Estimates, from a fitted model

Each compound, then its ML-estimated formation enthalpy [eV per atom]
SbSe, -0.23
Ba₂Nb₂O₇, -3.18
AuGe₂, 0.01
CsAuBr₄, -0.88
SI₄, 0.08
MgSb2Cu, -0.23
Ce₃Al₂, -0.41
CNF, -0.33
Zr₁₄Au₅₁, -0.48
RbF₂, -1.98
orthorhombic BiHS₂ (Pnma), -0.25
MoBe₁₃, -0.10
ZrZn5, -0.29
GdRhO₃, -2.45
Zn₀.₇₁₄Ga₀.₁₇₅₅B₀.₀₁₉₅Se, -0.82
H₄ZnC₂Cl₂, -0.43
Ba₂Te₃O₈, -1.94
Cr₂C₀.₀₃O₂.₉₇, -2.35
Sr₆B₂Te₃O₆, -2.65
Bi₂S₁.₉₈Te₁.₀₂, -0.27
InAg (Pm-3m), -0.07
Br₄GeK₂, -1.42
La₃.₄Zr₀.₆Rh₃, -0.70
N₄Nd, -0.34